{"compound": "orthorhombic Na₃BeAlGe₂O₈", "space_group": "P2₁2₁2, No. 18", "method": "ML-DFT-r2SCAN", "maximum longitudinal piezoelectric voltage coefficient g_33* [mV m/N]": 8}
{"compound": "AgIn2AsS2", "space_group": "I-4m2", "system": "Cl on S's site, in the growth that favours it most", "method": "ML-r2SCAN+rVV10 with HSE06 band edges", "remark": "further charges may be stable", "E_f(q = +1, E_F = E_VBM) [eV]": 0.06}
{"compound": "tetragonal protactinium tetrachloride", "space_group": "I4₁/amd, No. 141", "method": "ML-r2SCAN+rVV10 and HSE06", "elastic stiffness C12 [GPa]": 24}
{"compound": "tetragonal SrLi₂F₈", "space_group": "I422, No. 97", "method": "ML-DFT-r2SCAN", "elastic stiffness C13 [GPa]": 30}
{"compound": "C15H13Br2ClF2O3", "space_group": "P-1", "method": "ML-r2SCAN+rVV10 shifted to the HSE06 gap", "Δn(λ → ∞)": 0.28}
{"compound": "C12H16B2Ca", "space_group": "P21/c", "method": "ML-r2SCAN+rVV10 shifted to the HSE06 gap", "direct absorption edge (α = 1 μm⁻¹) [eV]": 4.57}
{"compound": "rhombohedral NaZr₂S₄", "space_group": "R3̄m, No. 166", "method": "ML-DFT-r2SCAN", "imaginary part of the dielectric constant due to interband transitions at 0.5 eV": 1.94}
{"compound": "orthorhombic Au₂BiSb", "space_group": "Pmmn, No. 59", "method": "ML-DFT-r2SCAN", "elastic modulus (E) [GPa]": 56}